ML estimates for possibly hypothetical materials.

Formula  Symmetry  Case  Method  Remark  Result
Cs12O3Te2  Pm  -  ML-r2SCAN  -  estimated bandgap 0.00 eV
CuBSe₂ (110) covered by Ti₂GaN (0001)  -  -  ML-r²SCAN+rVV10 with HSE06 band edges  this method failed a lab check  n-type barrier height 1.17 eV
Ba₆Br₃IrSe₂  C2/m  -  ML-HSE06  -  estimated bandgap 0.00 eV
amorphous Ge₁₀As₁₆Sb₄₀Se₃₄  -  -  ML-r²SCAN+rVV10  a learned potential made the glass  Young modulus 25.6 GPa
CaHfO3/Ba0.5Sr0.5TiO3 on AgNbO3(001)  -  -  an ML model of a dielectric-dependent hybrid with spin–orbit coupling  this method failed a lab check  barrier height for holes going from CaHfO₃ to Ba₀.₅Sr₀.₅TiO₃ -0.70 eV
In0.75Ga0.25As/Al0.1875Ga0.8125Sb on GaSb(001)  -  -  ML-HSE06 with spin–orbit coupling  this method failed a lab check  barrier height for holes going from In₀.₇₅Ga₀.₂₅As to Al₀.₁₈₇₅Ga₀.₈₁₂₅Sb -0.40 eV
Ba₃CaGa₂  Pmc2₁  -  ML-r2SCAN  -  unscreened plasma frequency 1.48 eV
FrMg2Ni2F9  R3m  -  ML-r²SCAN+U  -  electron effective mass m* 17.6 m_0
lithium indium telluride  I4̄2d  indium antisite on the lithium site, in the growth regime where the defect forms most readily  ML-r²SCAN+rVV10 with HSE06 band edges  further charges may be stable  ΔHf (EF = E_VBM + Eg/2) 0.62 eV
Fe₃Si deposited on Si (001), with interfacial In  -  -  ML-r2SCAN  -  interface energy E_int 2.11 J/m2
Sr2NbMoN5  Cmc21  -  ML-HSE06  -  estimated bandgap 2.49 eV
Al₃O₆Tl  Pc  -  ML-r²SCAN+U  -  bulk modulus B 190 GPa
FeSe₂ (010)/SrHfO₃ (001) junction, lattice match 3  -  -  ML-r²SCAN+rVV10  this method failed a lab check  work of interfacial separation 1.24 J/m2
La2(C2O4)3·6H2O  P21/c  -  ML-HSE06  -  estimated bandgap 5.09 eV
Ag₄SSe₂  P3̄  -  ML-HSE06  -  estimated bandgap 0.03 eV
BaNbO₃ (110)/InSb (100) junction  -  -  ML-r²SCAN+rVV10  this method failed a lab check  work of interfacial separation 0.83 J/m2